Estimates only: a machine-learned model predicted what each named method would give, and no value below is a calculation or measurement. Some random noise has been added.

Note that the surrogate r2SCAN segregation energy (minimum dopant energy over interface sites minus its energy within the semiconductor) for CoSi2 (fluorite type) on Ge(110) with the Ag_i defect at the interface (remark: an idealized interface) is -1.5 eV.
With exchange and correlation described by surrogate r2SCAN, the interface segregation energy (referenced to the dopant inside the semiconductor, negative if the best interface site attracts it) for Mo at an interstitial site at the plane of contact between NbGe2 and Si(001) (remark: an idealized interface) is -2.2 eV.
For a complex of a single Ca atom replacing Si and interstitial O at nearest-neighbour separation in α-quartz SiO2 (remark: all defects neutral), the surrogate HSE06 defect-pair binding energy is 2.4 eV.
Entry for Y-ended aluminium diboride-type YB2(0001) covered first with S at a dose of 1.1e15 cm^-2 and then with NiAl(110) (remark: this method has passed no lab check, and failed one on pairs that react): surrogate r2SCAN+rVV10 film-substrate work of separation (including relaxation, with the impurity remaining on the surface where it is more stable) = about 2.27 J/m2.
For a single Ga atom replacing Si with Co substituting for Si as its nearest neighbour in SiGe, the surrogate HSE06 binding energy (energy released when two neutral defects form a neutral pair) is 0.1 eV.
For the Pd(001)/Pd-ended PdCoO2(0001) (delafossite structure) boundary decorated with 0.45 ML of Zr (remark: this method has passed no lab check, and failed one on pairs that react), we find the surrogate r2SCAN+rVV10 work of separation after relaxation to be about 4.2 J/m².
Surrogate r2SCAN+rVV10 puts the work of separation for a layer of Au(001) on a substrate of rock salt-type VN(110) with N at 1/3 monolayer coverage sandwiched between them (remark: this method has passed no lab check, and failed one on pairs that react) at 1.5 J/m2.
